These calculated values have been blurred a little, so none is exact.

When the Cr(110)–MgGa$_2$O$_4$(001) (spinel type) interface is treated with approximate r²SCAN+rVV10 with HSE06 band edges, the barrier height Φ$_{Bn}$ is about 1.2 eV.
The approximate r2SCAN functional places the activation barrier for migration along the (0 1 0) plane (upper bound) for Cu hopping between interstitial positions in polar orthorhombic HfO$_2$ (doubly positive, unpaired electrons: 1) at 2.62 eV.
At the approximate r2SCAN level, the metastable ε(2−/−) − E$_v$ for Mg on Hf's site in monoclinic HfO2 (P21/c) is about 0.7 eV.
The entry for the F–N complex (F$_{\mathrm{O}}$–N$_{\mathrm{O}}$) in c-In$_2$O$_3$ records the approximate HSE06 binding energy (> 0 is attractive) for neutral pair from neutral constituents as about 1.63 eV.
The minimum segregation energy obtained with approximate r2SCAN for Sr in Cu at 700 K is about -2.48 eV.
For the F–Ga complex (F$_{\mathrm{O}}$–Ga$_{\mathrm{Hf}}$) in monoclinic ordered Hf$_{0.5}$Zr$_{0.5}$O$_2$ (#7, chemically ordered alloy), the binding energy (> 0 is attractive) for F$_{\mathrm{O}}$ (q = +1) + Ga$_{\mathrm{Hf}}$ (q = 0) → (F$_{\mathrm{O}}$–Ga$_{\mathrm{Hf}}$) (q = +1) expected from approximate r2SCAN is 0.05 eV.
Within approximate r²SCAN with HSE06 band edges, the barrier height Φ$_{Bp}$ for the Rh$_2$Si–ZnTe(001) interface (remark: this method failed a lab check: a barrier's change between two contacts on one III–V crystal; this method failed a lab check: a barrier's change between two nitrides or other such compounds on Si or Ge) comes to about 0.2 eV.
The approximate r2SCAN value of the unrelaxed work of adhesion for a-Al$_2$O$_3$ covered by crystalline CrPd, interfacial oxygen 7 nm⁻² (remark: a learned potential made the glass) is 2.60 J m-2.
When an Ag substitutional on Zn (Ag$_{\mathrm{Zn}}$) in zinc-blende ZnS is treated with approximate HSE06, the E$_c$ − ε(−/0) is about 2.62 eV.
Method: approximate r2SCAN; property: migration barrier for 3D percolation; structure: Ca hopping between interstitial positions in garnet Al$_5$Y$_3$O$_{12}$ (doubly positive); value: about 1.1 eV.
Based on approximate r2SCAN, the migration barrier for 3D percolation for Fe migration by the interstitial mechanism in SiC (F-43m, 3C, charge 0, unpaired electrons: 2) is estimated at 3.01 eV.
Note that the approximate dielectric-dependent hybrid with spin–orbit coupling valence band lineup (β-Ga$_2$O$_3$ measured from β-Al$_{1.25}$In$_{0.25}$Ga$_{0.5}$O$_3$) for the β-Ga$_2$O$_3$–β-Al$_{1.25}$In$_{0.25}$Ga$_{0.5}$O$_3$ heterointerface on a (001) β-Al$_{1.25}$In$_{0.25}$Ga$_{0.5}$O$_3$ substrate (remark: this method failed a lab check: barrier for holes) is about 0.29 eV.
For Mg on Cu's site next to Zn on Cu's site in Cu2O (Pn-3m) (remark: the host may rearrange around Mg_Cu–Zn_Cu(0)), the binding energy (> 0 is attractive) for neutral pair from neutral constituents expected from approximate HSE06 is 1.7 eV.
Approximate r²SCAN+rVV10 separation work for a SiO$_2$(100) (P4$_1$2$_1$2)/InGaP$_2$(100) (P$\bar{4}$m2) [zincblende (110)] stack: about 2.13 J m-2.
